Surrogate-model predictions for possibly hypothetical materials (not calculations)

We ran ML-HSE on a substitutional Bi impurity at the Pb site in Pb2ZrHfO6 [R3m] (remark: further charges may be stable) and found that its donor level (+/0) above Ev is 3.46 eV.

When Ta on Ti's site in TiGeO4 [Cmmm] is calculated with ML-HSE (remark: further charges may be stable), the donor level (+/0) above Ev is 2.85 eV.

When a substitutional Pr impurity at the Ga site in TlGaS2 [C2/c] is calculated with ML-r2SCAN with HSE06 band edges (remark: further charges may be stable; 4f levels left out), the donor level (+/0) above Ev is 0.29 eV.

We ran ML-HSE on a substitutional Hf impurity at the Sr site in Sr4Cu2O7 [P2_1/c] (remark: further charges may be stable) and found that its donor level (+/0) above Ev is 1.66 eV.

We ran ML-HSE on F on Te's site in HgCd2Te2Se [Cmc21] (remark: further charges may be stable) and found that its donor level (+/0) above Ev is 1.00 eV.

When a substitutional In impurity at the Cd site in Cd2ZnSe2S [Cmc2_1] is calculated with ML-r2SCAN+rVV10 with HSE06 band edges (remark: further charges may be stable), the donor level (+/0) above Ev is 2.02 eV.

When a substitutional Zn impurity at the Mg site in Mg2HgS3 [Fdd2] is calculated with ML-r2SCAN with HSE06 band edges (remark: further charges may be stable), the donor level (+/0) above Ev is 0.20 eV.

When a substitutional Sb impurity at the Mg site in ordered Mg0.2Cd0.8S [I-4] is calculated with ML-r2SCAN+rVV10 with HSE06 band edges (remark: further charges may be stable), the donor level (+/0) above Ev is 2.08 eV.

We ran ML-DD-RSH-CAM on antisite vanadium on the Ag sublattice in Ag3VS4 [P-43m] (remark: further charges may be stable) and found that its donor level (+/0) above Ev is 1.11 eV.

When a substitutional Cr impurity at the Ga site in RuGa2 [Fddd] is calculated with ML-r2SCAN with HSE06 band edges (remark: further charges may be stable), the donor level (+/0) above Ev is 0.03 eV.

When a substitutional La impurity at the Ba site in Ba5SrO6 [C2/m] is calculated with ML-DD-RSH-CAM (remark: further charges may be stable), the donor level (+/0) above Ev is 4.77 eV.

We ran ML-r2SCAN+rVV10 with HSE06 band edges on a substitutional Br impurity at the Se site in CdSe [F-43m] (remark: further charges may be stable) and found that its donor level (+/0) above Ev is 1.49 eV.